Estimates, from a fitted model

For each compound: ML-estimated c-axis length [Å]; ML-estimated coefficient of thermal conductivity [W/(m K)]
Zn0.68Co0.32O (P6_3mc, No. 186) = 7.15, 10
Ba1 Na2 O8 P2 Sn1 (P-3m1, No. 164) = 9.22, 1.5
Cu1 O10 Sm2 Ti3 (I4/mmm, No. 139) = 15.15, 2.0
TiNi2 (P63/mmc) = 7.39, 15
Co1.8Rh1.2Se8 (R-3, No. 148) = 10.31, 2.8
SrCr2Ge2 (I4/mmm) = 11.14, 3.8
CaNi4As2 (P42/mnm) = 4.311, 14
Hf3.7Zr0.3N2.48 (R-3m, No. 166) = 23.96, 18
K3LaSi2O7 (P63/mcm) = 12.47, 1.6
Co3Sn1.2Si0.8Se2 (R-3m) = 12.92, 2.0
Ba2 Ge2 Sn1 (P4/mbm, No. 127) = 6.10, 6.5
B10 Pd29 Si4 Yb3 (P4/nmm, No. 129) = 5.56, 16
YbIrGa4Si2 (P4/mmm) = 9.10, 14
Cs0.88K0.12Ir4O8 (I4/m, No. 87) = 6.12, 4.2
O9 Se3 Y2 (P6_3/m, No. 176) = 7.63, 2.2
MgS2SbF (P4/nmm) = 13.30, 1.9